Estimated by a model fitted to DFT

Task: estimate the ML-estimated r2SCAN+rVV10 result for a hexagonal WC(10-10)/orthorhombic Rb2P3(001) stack (remark: this method failed a lab check: work of separation).
Answer: interfacial work of separation 0.66 J m-2

Task: estimate the ML-estimated r2SCAN+rVV10 result for Pm-3m HfRu(111) on Pm-3m SrMg(111).
Answer: interfacial work of separation 2.98 J m-2

Task: estimate the ML-estimated r2SCAN+rVV10 result for OsB2(210) with a Mg(0001) overlayer (remark: this method has passed no lab check, and failed one on pairs that react).
Answer: interfacial work of separation 2.43 J m-2

Task: estimate the ML-estimated r2SCAN+rVV10 result for CoAl(110) on PdSi(111) (MnP structure) (remark: this method has passed no lab check, and failed one on pairs that react).
Answer: interfacial work of separation 3.39 J m-2

Q: What does ML-estimated r2SCAN+rVV10 give for a face-centered cubic Ag(110)/cubic Sr3SnO(100) stack?
A: The interfacial work of separation is 1.62 J m-2.

Q: What does ML-estimated r2SCAN+rVV10 give for B-terminated MgB2(10−14) with a Pt3Sn(111) overlayer (remark: this method has passed no lab check, and failed one on pairs that react)?
A: The interfacial work of separation is 2.98 J m-2.

Q: What does ML-estimated r2SCAN+rVV10 give for a cubic HfN(100)/γ-AgI(100) stack (remark: this method failed a lab check: work of separation)?
A: The interfacial work of separation is 0.92 J m-2.

Q: What does ML-estimated r2SCAN+rVV10 give for a CsCl-type NdCd(100)/cubic ErSb(100) stack?
A: The interfacial work of separation is 1.73 J m-2.

Task: estimate the ML-estimated r2SCAN+rVV10 result for a cubic SrPd2(111)/PbFCl-type LaSF(001) stack (remark: this method failed a lab check: work of separation).
Answer: interfacial work of separation 1.26 J m-2

Q: What does ML-estimated r2SCAN+rVV10 give for an orthorhombic Ag2SeO4(011)/hexagonal MoSe2(0001) stack?
A: The interfacial work of separation is 0.49 J m-2.

Q: What does ML-estimated r2SCAN+rVV10 give for Ccce AuSn4(001) on P63/mmc Hf(10-11)?
A: The interfacial work of separation is 2.73 J m-2.

Q: What does ML-estimated r2SCAN+rVV10 give for a tetragonal CrO2(101)/orthorhombic BaPdS2(110) stack (remark: this method failed a lab check: work of separation)?
A: The interfacial work of separation is 0.91 J m-2.

Task: estimate the ML-estimated r2SCAN+rVV10 result for R-3m RbNdSe2(0001) on P41212 SiO2(101).
Answer: interfacial work of separation 0.74 J m-2

Task: estimate the ML-estimated r2SCAN+rVV10 result for an orthorhombic Ag2SiO3(010)/orthorhombic RuSb2(110) stack.
Answer: interfacial work of separation 1.36 J m-2

Q: What does ML-estimated r2SCAN+rVV10 give for Pm-3m LaSn3(100) on P4/nmm CaHCl(001) (remark: this method failed a lab check: work of separation)?
A: The interfacial work of separation is 0.31 J m-2.

Q: What does ML-estimated r2SCAN+rVV10 give for a cubic ScB12(111)/cubic LaN(100) stack (remark: this method failed a lab check: work of separation)?
A: The interfacial work of separation is 2.53 J m-2.